Values estimated by a neural network for materials that may not exist (not first-principles results)

Formula; Symmetry; Functional; Remark; Result
Sr₃ZnSe₄; Cmmm; ML-HSE06 hybrid DFT; -; predicted band gap 2.35 eV
Rh(111) on TeO2(101) (paratellurite structure); -; ML-r²SCAN+rVV10; this method failed a lab check; work of separation 1.20 J/m²
Al/AlP0.6875Sb0.3125 on In0.5Ga0.5P(001); -; ML-HSE06 + SOC; this method failed a lab check; electron barrier from the first layer into the second 0.11 eV
AlP₁₋ₓSbₓ (x = 0.5)–InₓAl₁₋ₓAs (x = 0.625) heterointerface on MgS₀.₁₂₅Te₀.₈₇₅(001); -; ML-HSE06 + SOC; this method failed a lab check; electron barrier from the first layer into the second -0.32 eV
Pd₂Ge/6H-SiC(0001̄); -; ML-r2SCAN meta-GGA; -; interface energy 1.54 J/m²
Y₂MgRh; P4/mmm; ML-r2SCAN meta-GGA; -; formation energy -0.47 eV/atom
Co20GaGe2C6; Fm-3m; ML-r2SCAN meta-GGA; -; plasma frequency 1.92 eV
KNbF₆; R3̄; ML-r2SCAN meta-GGA; -; mean electron effective mass 31 m_e
SrNi₅In; I4̄m2; ML-r2SCAN meta-GGA; -; formation energy -0.02 eV/atom
Sr₅As₃Br; I4/mcm; ML-r²SCAN+rVV10; -; hole mass 0.66 m_e
a-La₀.₅Nd₀.₅O₁.₀₉N₀.₂₇ on top of 4H-SiC; -; ML-r²SCAN with hybrid band edges; "a learned potential made the glass; this method failed a lab check; 4f levels left out"; electron barrier -0.30 eV
Sc₂Co₉Si₄Rh₉; Cm; ML-r2SCAN meta-GGA; -; predicted band gap 0.00 eV